Neither calculated nor measured, every value below is a machine-learned model's estimate of what the named method would find. Some random noise has been added.

The table lists the estimated r2SCAN interfacial dopant segregation energy for P occupying one Ge site at the interface of niobium digermanide (CrSi2 type) on germanium (110) (remark: an idealized interface) as -1.21 eV.
For the relaxed work of separation (impurity left on the energetically preferred surface) for the tungsten (110)-on-molybdenum disilicide-type tungsten disilicide (101) interface carrying 2.5 atoms of C per square nanometre (remark: not checked against measurements), the estimated r2SCAN value is about 3.8 J/m^2.
Method: estimated r2SCAN; property: separation energy per unit area (after relaxation, impurity kept on the side that minimizes the energy); structure: nickel (111) on spinel-type zinc aluminate (001) with a sheet density of 6.2e14 O atoms per cm² between them (remark: not checked against measurements); value: about 0.9 J/m^2.
The predicted separation energy per unit area (after relaxation, impurity kept on the side that minimizes the energy) for rhenium diboride-type rhenium diboride (11-20) coated with silver (111), with 4.7e14 atoms/cm² of S at the boundary (remark: not checked against measurements), using estimated r2SCAN, is 0.7 J/m^2.
If estimated r2SCAN is used for iron (110) bonded to Pt-terminated delafossite-type PtCoO2 (0001) with 0.17 ML of C in between (remark: not checked against measurements), the resulting relaxed separation work is 4.8 J/m^2.
For the interface between indium (101) and Co2Si-type dinickel silicide (210) containing an amount of O equivalent to 0.92 ML (remark: not checked against measurements), the estimated r2SCAN work of separation after relaxation is about 1.30 J/m^2.
For a substitutional palladium dopant neighboring a substitutional titanium dopant in elemental silicon-I, the pairing energy (neutral pair from neutral constituents, > 0 is attractive) at the estimated HSE06 level of theory is about 1.6 eV.
With estimated HSE06, the E_bind (neutral defects, positive if bound) for the Ni–Sn complex (Ni_i–Sn_Hf) in m-HfO2 is 0.73 eV.
For a system consisting of the (Li_i + V_Al) complex in rhombohedral LaAlO3, the estimated HSE06 association energy (> 0 is attractive) for neutral pair from neutral constituents is 6.90 eV.
For a system consisting of a vacancy with three Se and one Bi on neighbouring lattice sites in Si (silicon), the estimated HSE06 cluster binding energy (isolated neutral vacancy and dopants minus the neutral cluster) is about 10.2 eV.
Using estimated HSE06, we find that the pair binding energy for neutral defects (> 0 is attractive) for Bi on the N site neighboring P on the B site in BN (F-43m, No. 216) is -1.8 eV.
Question: For Zn occupying one Si site at the boundary between silicon (001) and a film of Be5Au (remark: an idealized interface), what is the dopant segregation energy (positive if the dopant prefers the semiconductor interior to every interface site) in estimated r2SCAN? Answer: -2.2 eV.
